A fitted model's guesses for materials that may not exist:

Calculations on Ni3PdRh2 (P-3m1) with ML-r2SCAN yield an imaginary part of the interband dielectric function at 1.5 eV of 36.1. Calculations on Sn2Ru5GeSi2 (P4/mbm) with ML-r2SCAN yield an imaginary part of the interband dielectric function at 0.75 eV of 26.6. Calculations on ScNiGa2 (Cmcm) with ML-r2SCAN yield an imaginary part of the interband dielectric function at 1 eV of 27.4. Calculations on Ba2CuPaS5 (Cmc2_1) with ML-r2SCAN+rVV10 shifted to the HSE06 gap yield a long-wavelength birefringence of 0.245. With ML-r2SCAN+rVV10, we obtain for Ba2La28Zr7Sb36 (I4/mmm) a density of electronic states at ε_F of 0.326 per eV per atom. Calculations on HfTi3N4 (Cmmm) with ML-r2SCAN yield an A_U of 0.128. With ML-r2SCAN, we obtain for K5BaTiAsS9 (P-1) an equivalent Debye temperature for the first phonon frequency moment of 334 K. With ML-r2SCAN, we obtain for CuNbPtS4 (I-4) a Young's modulus of 48.8 GPa. With ML-r2SCAN+rVV10 shifted to the HSE06 gap, we obtain for CsHg2Br4 (P1) a refractive-index anisotropy at 589 nm of 0.41. Calculations on Sc2Al9Mo2W4 (R-3m) with ML-r2SCAN yield a density of states at the Fermi level of 0.489 per eV per atom. With ML-r2SCAN shifted to the HSE06 gap, we obtain for Cd2Se3O8 (C2/c) a long-wavelength refractive index of 1.87. Calculations on C8H7NO3S (P2_1/m) with ML-r2SCAN+rVV10 yield an electron effective mass along c of 3.9 m_0.